Estimates, from a fitted model

Columns: ML-estimated elastic constant C12 [GPa]; ML-estimated formation enthalpy per atom [eV atom⁻¹]; ML-estimated thermal conductivity [W/m·K]; ML-estimated highest optical phonon frequency [cm⁻¹]
Co1.7Sn0.97Pb0.03 | 106 -0.06 11 280
Na4Tl2SnGe2Cl18 | 10.6 -1.4 0.58 370
Cd2Zn7Te9 | 39.9 -0.57 3.4 190
Rh2B | 206 -0.26 20 520
VSbRh2 | 158 -0.46 7.9 240
Ni2Ge (space group Fm-3m) | 156 -0.30 23 280
GdCo2B2C | 125 -0.48 22 1000
AlP3N6 | 93 -0.77 17 1200
TmTeF | 35.3 -2.8 2.9 320
Cs2RbSmBr6 | 8.0 -2.2 0.49 180
RbSrIBr2 | 9.5 -2.2 0.65 160
Sm3Cu2AsO9 | 98 -2.6 2.7 760
SeS2 | 5.2 0.00 2.2 430
Ti0.08V0.92 | 123 -0.04 15 310
Mn2.4Ge1.6 | 73 -0.19 5.8 320
Na0.92Li0.08Ga4 | 32.4 -0.16 35 270